Output of a DFT surrogate for materials that may not exist.

CdIn4P4Se (R3m); ML-r2SCAN+rVV10; shear modulus: 28.9 GPa
Sm2ZrS5 (Pnma, #62); ML-r²SCAN; hole mass: 0.69 m_e
BP (110)/ScAlN2 (110) [wurtzite (10-10)] stack; ML-r2SCAN+rVV10 with HSE06 band edges; valence offset (film less substrate): 2.12 eV
SrNb4PbO12 (C2/m), (010) surface; ML-r²SCAN; ionization energy: 6.42 eV
K2TiSi6O15 (C2/c, #15); ML-r²SCAN; hole mass: 6.9 m_e
TiNi/Si (111) metal-semiconductor junction; ML-r2SCAN with HSE06 band edges (remark: this method failed a lab check); electron barrier: 0.34 eV
amorphous Sn60Ga20Si15Te5 oxide; ML-r2SCAN+rVV10 (remark: a learned potential made the glass); Young's modulus: 109 GPa
Ti2ZrPb(110) (Cmcm, #63); ML-r²SCAN; work function: 3.90 eV
In0.1875Al0.0625Ga0.75Sb/In0.5Al0.5Sb on InAs(001); ML-HSE06 + spin-orbit coupling (remark: this method failed a lab check); hole barrier from the first layer into the second: 0.12 eV
Ti4Mn2ZnSn(110) (P4/mbm, #127); ML-r²SCAN; work function: 4.31 eV
Be5Sb2Te4 (Pnma, #62); ML-r2SCAN+rVV10 (remark: without LO-TO splitting); highest zone-center phonon frequency: 582 cm-1
Tb3Cu3Sb4 (I-43d, #220); ML-r²SCAN (remark: without LO-TO splitting); highest zone-center phonon frequency: 201 cm-1